Predictions of a model fitted to DFT for materials that may not exist

When CoAl(110) bonded to Sn-terminated SrSnO3(010) is calculated with ML-r2SCAN+rVV10 (remark: this method failed a lab check), the work of separation W_sep is 2.2 J m-2. When CsNaSc4As2S4 (P-1) is calculated with ML-r2SCAN+rVV10, the directionally averaged lattice thermal conductivity κl at 300 K for a monoisotopic composition (Peierls–Boltzmann equation, r2SCAN) is 2.8 W/mK. We ran ML-r2SCAN with hybrid band edges on a film of Y2Be2O5 on monolayer MoS2 (remark: a learned potential made the glass; this method failed a lab check) and found that its electron tunneling barrier is 3.7 eV. When the (211) Cu2In3Sn surface (Pn-3m) is calculated with ML-DFT (r2SCAN), the work function is 4.2 eV. When BaPTe3 (P2_1/c) (temperature: 300) is calculated with ML-DFT (r2SCAN), the directionally averaged lattice thermal conductivity κl at 300 K for a monoisotopic composition (Peierls–Boltzmann equation, r2SCAN) is 0.5 W/mK. We ran ML-r2SCAN+rVV10 on amorphous As8Se62Te30 (remark: a learned potential made the glass) and found that its formation energy E_f is 0.1 eV per atom. We ran ML-HSE06 + spin-orbit coupling on the junction between InxGa1−xAs (x = 0.5) and InAs1−xPx (x = 0.1875) on a (110) InP substrate (remark: this method failed a lab check) and found that its barrier height for holes going from In0.5Ga0.5As to InAs0.8125P0.1875 is -0.1 eV. When Mg8AlGa7P8O8 (P2_1) (temperature: 300) is calculated with ML-DFT (r2SCAN), the directionally averaged lattice thermal conductivity κl at 300 K for a monoisotopic composition (Peierls–Boltzmann equation, r2SCAN) is 13 W/mK. When V_O^× in Nd2Cu2O5 (C2/c) (O-rich chemical potentials) is calculated with ML-DFT (r2SCAN), the E_form is 2.5 eV. We ran ML-r2SCAN with HSE06 band edges on Mg5Ga2 on top of SiGe(110) (remark: this method failed a lab check) and found that its electron injection barrier is 0.7 eV. We ran ML-DFT (r2SCAN) on a neutral C vacancy in Zr8ZnC4 (I4/m) (C-rich) and found that its E_form is 2.7 eV. We ran ML-RPBE on the (110) surface of NaPuV2In2O9 (P-1) and found that its DFT (RPBE) adsorption energy for N* is 1.1 eV. When glassy Si0.77Y0.2Ti0.03O1.9 is calculated with ML-DFT (r2SCAN) (remark: a learned potential made the glass), the estimated band gap including tail states is 4.0 eV. We ran ML-r2SCAN+rVV10 on amorphous Hf60C18Sc13Si9 oxide (remark: a learned potential made the glass) and found that its formation energy E_f is -3.4 eV per atom. When Sn_B in beta-CaB4O7 (growth conditions most conducive to defect formation) is calculated with ML-r2SCAN with HSE06 band edges (remark: further charges may be stable), the formation energy for EF in the middle of the band gap is 4.3 eV. We ran ML-r2SCAN+rVV10 on glassy La0.52P0.48O1.98 (remark: a learned potential made the glass) and found that its modulus of elasticity is 63 GPa. We ran ML-DFT (r2SCAN) on Zr2CBi (R3m) and found that its plasma energy ħω_p is 5.3 eV. When the junction between In0.1875Al0.25Ga0.5625As and In0.25Al0.25Ga0.5As0.0625P0.9375 on a (001) Al0.3125Ga0.6875P substrate is calculated with ML-HSE06 + spin-orbit coupling (remark: this method failed a lab check), the barrier height for holes going from In0.1875Al0.25Ga0.5625As to In0.25Al0.25Ga0.5As0.0625P0.9375 is 0.6 eV. We ran ML-r2SCAN+U on perovskite RbCoF3 (evaluated at temperature T = 300 K) and found that its isotopically pure lattice thermal conductivity is 4 W/mK. We ran ML-DFT (r2SCAN) on Ba3LaY2AlGa2O12 (P-1) and found that its E_f is -3.2 eV per atom. When Si_i in Al2Si2SeS2 (P2/c) is calculated with ML-r2SCAN with HSE06 band edges (remark: further charges may be stable), the ε(0/+1) − Ev is 0.7 eV. When In(101) bonded to Sb2O3(100) is calculated with ML-r2SCAN+rVV10 (remark: this method failed a lab check), the work of separation W_sep is 0.2 J m-2. We ran ML-DFT (PBEsol) on the (01-12) Sc5C3In2 surface (R-3m) and found that its work function is 3.5 eV. When the junction between AlAs1−xPx (x = 0.625) and InP on a (001) InP substrate is calculated with ML-HSE06 + spin-orbit coupling (remark: this method failed a lab check), the barrier height for electrons going from AlAs0.375P0.625 to InP is -0.1 eV. We ran ML-DFT (r2SCAN) on the (001) RuSc2 surface (C2/m) and found that its γ_surf is 1.3 J m-2. We ran ML-r2SCAN+rVV10 on K3Rb10Li3Cl16 (R-3) and found that its estimated band gap is 5.5 eV. We ran ML-r2SCAN+rVV10 on KBiS2(10-14) [R-3m] on top of SrO(100) [Fm-3m] (remark: this method failed a lab check) and found that its work of separation W_sep is 0.6 J m-2. We ran ML-hybrid DFT (HSE06) on amorphous Sc44Y30Si15Al11 oxide (remark: a learned potential made the glass) and found that its estimated band gap including tail states is 5.3 eV. We ran ML-DFT (r2SCAN) on RhGa on SiGe(001) and found that its interfacial energy is 0.6 J m-2. We ran an ML model of the study of adsorption in HSE06 (starting from r2SCAN's structures) on the (40-1) Fe6Te3Se6S2O surface (C2/m) and found that its adsorption energy E_ads of NH3 calculated with the HSE06 hybrid functional is -0.8 eV. When YNiSb(110) [F-43m] on top of La2Si2O7(001) [P2_1/c] is calculated with ML-r2SCAN+rVV10 (remark: this method failed a lab check), the work of separation W_sep is 1.3 J m-2. We ran ML-DFT (r2SCAN) on LiIr2Si (Fm-3m) and found that its plasma energy ħω_p is 7.5 eV.